formula; space group; system; method; remark; result
lanthanum niobate (1 0 1) surface; I4₁/amd, tetragonal; from the bulk band edges; ML-r²SCAN+rVV10; -; ionisation energy 5.68 eV
orthorhombic MoP₂(010)/tetragonal AgGaS₂(101); -; -; ML-r²SCAN+rVV10 with HSE06 band edges; this method failed a lab check; electron Schottky barrier 0.96 eV
NaCuC2; P4/mmm; (103) surface, from the bulk band edges; ML-HSE; -; ionisation energy 5.19 eV
Mg3BaO4; P4/mmm; Cl on O's site, in the growth that favours it most; ML-r²SCAN with HSE06 band edges; further charges may be stable; midgap formation energy 0.90 eV
Bi₂ZnZrO₆; P3̄m1, trigonal; -; ML-HSE; -; ε∞ 5.44
amorphous Ga-Si-Lu-O-N (cation ratio Ga:Si:Lu = 54:28:18, N/(N+O) = 0.5); -; -; ML-r²SCAN+rVV10; a learned potential made the glass; modulus of elasticity in tension 134 GPa
IrTe₆Br₃; P2₁/c, monoclinic; -; ML-r²SCAN+rVV10; -; conduction-band effective mass 0.68 m₀
Se16H16O5S; P-1; -; ML-r²SCAN+rVV10; -; predicted VBM–CBM gap 1.60 eV
amorphous Sb57B20Pb14Ni9 oxide; -; -; ML-r²SCAN with HSE06's shift; "a learned potential made the glass; this method failed a lab check"; predicted optical band gap Eg from the Tauc plot 3.34 eV
crystalline Ir3Al on amorphous HfO2; -; -; ML-r²SCAN; a learned potential made the glass; unrelaxed interfacial separation energy per unit area 2.33 J m⁻²
amorphous Si-Zr-O-N (cation ratio Si:Zr = 83:17, N/(N+O) = 0.62); -; -; ML-r²SCAN+rVV10; a learned potential made the glass; density 3.34 g/cm³
amorphous Zr76Y24 oxynitride with 20% N; -; -; ML-r²SCAN with HSE06's shift; "a learned potential made the glass; this method failed a lab check"; predicted optical band gap Eg from the Tauc plot 3.64 eV
amorphous Ta90Sc6Ti4 oxide; -; -; ML-r²SCAN+rVV10; a learned potential made the glass; modulus of elasticity in tension 93 GPa
arsenene monolayer supported on Ru(101̄0); -; -; ML-r²SCAN+rVV10; -; unrelaxed separation energy per unit area 3.56 J m⁻²
Fr₄FeSbH₁₂; P4/mmm, tetragonal; -; ML-HSE; -; predicted VBM–CBM gap 2.43 eV
Mn3Rh4Al; Pmmm; -; ML-r²SCAN; -; bulk modulus B0 187 GPa
SrIrSe3; Pnma; -; ML-r²SCAN; -; modulus of rigidity 31.2 GPa
amorphous Sr-Si-Ta-O-N (cation ratio Sr:Si:Ta = 46:42:12, N/(N+O) = 0.23); -; -; an ML model of a learned potential; -; density 4.30 g/cm³
As₂H₁₄F₂Fe₂N₂O₁₀S₂; P1̄, triclinic; -; ML-r²SCAN+U+rVV10; -; modulus of rigidity 14.3 GPa
Ba₂Pd₅P₂; P4/mmm, tetragonal; -; ML-r²SCAN; -; ωp 3.16 eV
GaAs0.5P0.5/Al0.9375Ga0.0625As0.375P0.625 on GaP0.25Sb0.75(110); -; -; ML-HSE06 + spin-orbit coupling; this method failed a lab check; valence-band edge of GaAs₀.₅P₀.₅ above that of Al₀.₉₃₇₅Ga₀.₀₆₂₅As₀.₃₇₅P₀.₆₂₅ 0.52 eV
BiB4P4; R-3m; -; ML-HSE; -; predicted VBM–CBM gap 0.00 eV
tetragonal Ir₃Si(001)/rhombohedral Ga₂O₃(0001); -; -; ML-r²SCAN+rVV10 with HSE06 band edges; this method failed a lab check; electron Schottky barrier 1.37 eV
Zr₃Te₄S₂; C2/m, monoclinic; S and Zr on each other's sites, charge: 0; ML-r²SCAN; -; antisite pair formation energy (nearby sites) 5.42 eV